Estimated by a model fitted to DFT

Within ML-estimated HSE06, the Si_Ge substitutional defect and Mn substituting for Ge side by side in quartz-type GeO2 (remark: shallow levels aren't counted) is found to have a ε(0/-1) above the valence band maximum of 3.86 eV. The N_Si substitutional defect and B substituting for C side by side in 3C-SiC (F-43m) was studied in estimated HSE06 (remark: shallow levels aren't counted), where its transition level above valence band (+1/0) equals 0.32 eV. Within surrogate HSE06, the first-neighbour pair formed by N substituting for O and the C_i defect in monoclinic ZrO2 (remark: shallow levels aren't counted) is found to have a +1/0 charge-state transition energy above the VBM of 3.39 eV. Within surrogate HSE06, the Te_F-F_i complex in fluorite CaF2 (remark: shallow levels aren't counted) is found to have a +5/+4 level relative to the VBM of 0.25 eV. Within ML-estimated HSE06, the 1NN complex of H at an interstitial site with the Ti_Al substitutional defect in wurtzite AlN (P63mc) (remark: shallow levels aren't counted) is found to have a -1/-2 level, VBM-referenced of 5.57 eV. The F_O-K_i pair in alpha-quartz SiO2 (P3221) was studied in ML-HSE06 (remark: shallow levels aren't counted), where its 0/-2 charge-state transition energy above the VBM equals 7.47 eV. A single Nb atom replacing Ga as a nearest neighbour of Ag at a site normally held by Ga in InGaZnO4 (P2/m) (an ordered alloy) was studied in ML-HSE06 (remark: shallow levels aren't counted), where its transition level above valence band (+1/0) equals 0.85 eV. Ta occupying one Ga site adjacent to interstitial Cr in monoclinic Ga2O3 was studied in ML-predicted HSE06 (remark: shallow levels aren't counted), where its transition level above valence band (+4/+3) equals 2.2 eV.